Estimates from a network trained on simulations for real and hypothetical materials (not calculations).

According to ML-DFT (r2SCAN), the (001) face of Cu₂ErGa₂ [P4/nmm, no. 129] has a work function φ of 3.82 eV.
At the ML-r²SCAN+rVV10 level, amorphous strontium tantalum zirconium oxide (Ta/(Sr+Ta+Zr) = 0.28, Zr/(Sr+Ta+Zr) = 0.23) (remark: a learned potential made the glass) shows a formation energy per atom of -3.35 eV per atom.
At the ML-DFT (r2SCAN) level, Ac₆CdMnSe₇Ti₆ [R3, no. 146] shows a B0 of 68 GPa.
According to ML-DFT (r2SCAN), the (112̄1) face of CsFO₃W [P6̄, no. 174] (from the bulk band edges) has an ionization potential of 7.40 eV.
At the ML-hybrid DFT (HSE06) level, Cs₃F₆Sc [Pnc2, no. 30] shows an ion-clamped dielectric constant of 2.14.
According to ML-DFT (r2SCAN), Al₃B₄NdO₁₂ [R32, no. 155] has an ion-clamped dielectric constant of 3.15.
At the ML-DFT (r2SCAN) level, BaGe₂Ni [R3̄m, no. 166] shows a shear elastic modulus of 36.2 GPa.
At the ML-r²SCAN+rVV10 level, rhombohedral PdCoO₂ (011̄5) on an orthorhombic InPO₄ (011) substrate (remark: this method failed a lab check) shows a W_sep of 1.46 J/m2.
At the ML-r²SCAN+U level, LiGdMnO3 [Cmcm] shows a shear elastic modulus of 43.0 GPa.
At the ML-r²SCAN+rVV10 and HSE06 level, C₄H₈Br₂CoO₂ [C2/c, no. 15] shows a static εr of 4.15.
According to ML-r²SCAN+rVV10, amorphous tin tungsten aluminum silicon oxide (Sn₀.₇₇W₀.₀₉Al₀.₀₈Si₀.₀₆O₂.₀₅) (remark: a learned potential made the glass) has a mass per unit volume of 6.15 g/cm^3.
At the ML-DFT (r2SCAN) level, Al alloyed with Li (T = 400 K) shows a free energy of grain boundary segregation of -0.24 eV.